Surrogate-model predictions for known or invented materials (not calculations)

When trigonal AgBiS2 (silver bismuth sulfide) in P3m1, no. 156 is calculated with ML-r²SCAN and r²SCAN+rVV10, the high-frequency dielectric constant is 11.0.
We ran ML-DFT-HSE06 on trigonal ReNa3O5 in P3121, no. 152 and found that its high-frequency dielectric constant is 2.88.
We ran ML-PBE0 on triclinic UH8C6O6 in P-1, no. 2 and found that its high-frequency dielectric constant is 2.63.
When Na2CdTiO4 in I-4 is calculated with ML-DFT-r2SCAN, the r2SCAN electronic dielectric constant is 3.12.
When La3ScO6 in R-3 is calculated with ML-DFT-r2SCAN, the r2SCAN electronic dielectric constant is 4.08.
When Sr(H2PO4)2·H2O in P-1 is calculated with ML-r²SCAN and r²SCAN+rVV10, the high-frequency dielectric constant is 2.43.
When tetragonal GaAuS2 in I-42d, no. 122 is calculated with ML-DFT-HSE06, the high-frequency dielectric constant is 7.18.
We ran ML-DFT-HSE06 on monoclinic MoTaO5 in C2/c, no. 15 and found that its high-frequency dielectric constant is 5.83.
When monoclinic Zn2GeF7 in P21/c, no. 14 is calculated with ML-DFT-HSE06, the high-frequency dielectric constant is 2.36.
We ran ML-DFT-HSE06 on cubic Cu2O3H3Br in I23, no. 197 and found that its high-frequency dielectric constant is 3.46.
We ran ML-r²SCAN+U and HSE06 on triclinic FeMg7Si4O16 in P-1, no. 2 and found that its high-frequency dielectric constant is 2.79.
When trigonal Mg3As2 (magnesium arsenide) in P-3m1, no. 164 is calculated with ML-DFT-HSE06, the high-frequency dielectric constant is 8.9.
We ran ML-HSE06, on the structure from r²SCAN+rVV10 on monoclinic Y2Ba2Si2O9 in P21/c, no. 14 and found that its ε_∞ (HSE06) is 3.21.
When monoclinic FeSn2Al2O6 in C2/m, no. 12 is calculated with ML-DFT-HSE06, the high-frequency dielectric constant is 4.69.
We ran ML-DFT-HSE06 on rhombohedral ZnMn3HF12 in R-3, no. 148 and found that its high-frequency dielectric constant is 2.31.
We ran ML-r²SCAN and HSE06 on CsHS2O6F2 in C2/c and found that its high-frequency dielectric constant is 2.09.
When cubic Sn3Mn2GeCl18 in Pa-3, no. 205 is calculated with ML-DFT-r2SCAN, the r2SCAN electronic dielectric constant is 3.28.
We ran ML-DFT-HSE06 on Sr3MgO4 in Pmmm and found that its high-frequency dielectric constant is 3.40.
We ran ML-r²SCAN+U and HSE06 on Mg2CuV2O8 in C2/c and found that its high-frequency dielectric constant is 3.85.
We ran ML-DFT-HSE06 on rhombohedral InTiHfLiO6 in R32, no. 155 and found that its high-frequency dielectric constant is 4.24.
When orthorhombic Cu2Ga2Mg5P6 in Pbam, no. 55 is calculated with ML-DFT-r2SCAN, the high-frequency dielectric constant is 11.2.
We ran ML-r²SCAN+rVV10 and HSE06 on tetragonal MnMg4Te4Se in I-4, no. 82 and found that its high-frequency dielectric constant is 5.03.
We ran ML-DFT-r2SCAN on orthorhombic CuCaLiGeTe4 in Cmm2, no. 35 and found that its high-frequency dielectric constant is 9.8.
When monoclinic Mg3Ca3H2N3 in C2/m, no. 12 is calculated with ML-DFT-r2SCAN, the r2SCAN electronic dielectric constant is 5.64.